Estimates for ideal, clean interfaces

formula, functional, remark, interface separation energy [J/m²]
Fm-3m YP(100) on P-6m2 WC(11-20), estimated r2SCAN+rVV10, -, 2.22
film of YCu5(0001) (P6/mmm) on TiRu(110) (Pm-3m), estimated r2SCAN+rVV10, -, 3.84
film of SrTiO3(100) (Pm-3m) on Li2S(110) (Fm-3m), estimated r2SCAN+rVV10, -, 1.13
film of AuSn(10-11) (P63/mmc) on Y2Ge2O7(001) (P43212), estimated r2SCAN+rVV10, this method failed a lab check: work of separation, 0.9
film of PrMg2(111) (Fd-3m) on NbN(100) (Fm-3m), estimated r2SCAN+rVV10, -, 2.13
film of Bi2SiO5(110) (Cmc21) on LiBr(100) (Fm-3m), estimated r2SCAN+rVV10, -, 0.3
film of VB2(10-12) (P6/mmm) on TaNi2(110) (I4/mmm), estimated r2SCAN+rVV10, -, 4.37
film of HfB2(10-11) (P6/mmm) on WP2(010) (Cmc21), estimated r2SCAN+rVV10, -, 2.11
film of Ta3Al2C(100) (P4132) on Ca2Ta2O7(100) (Fd-3m), estimated r2SCAN+rVV10, this method failed a lab check: work of separation, 2.39
film of Hf(10-11) (P63/mmc) on NdGa2(10-11) (P6/mmm), estimated r2SCAN+rVV10, -, 2.95
Pm-3m TiRu(100) on Fm-3m BaO(100), estimated r2SCAN+rVV10, this method failed a lab check: work of separation, 1.36
film of GaAs(100) (F-43m) on MgMoN2(10-12) (P63/mmc), estimated r2SCAN+rVV10, -, 1.44